Surrogate-model predictions

Compound	Symmetry	System	Method	Remark	Result
4H-SiC	P63mc	Cd on C's site next to N on C's site	surrogate HSE06	shallow levels aren't counted	0/-1 thermodynamic level (from VBM) 1.55 eV
Si-I	-	Ag on Si's site next to Ba on Si's site	ML-estimated HSE06	shallow levels aren't counted	transition level above valence band (+1/0) 0.41 eV
monoclinic HfO2	P21/c	P_Hf substitutional defect adjacent to Nb at a site normally held by Hf	estimated HSE06	-	binding energy when E_F lies at mid-gap 0.23 eV
GaN	-	defect pair of yttrium replacing gallium and a vanadium interstitial	surrogate HSE06 hybrid DFT	-	complex binding energy ((Y_Ga–vanadiumᵢ)[3+] formed from Y_Ga[0] + vanadiumᵢ[3+], > 0 is attractive) 0.26 eV
ZnSe	-	As interstitial in the +1 charge state, zinc-blende	estimated r2SCAN	-	migration energy 0.59 eV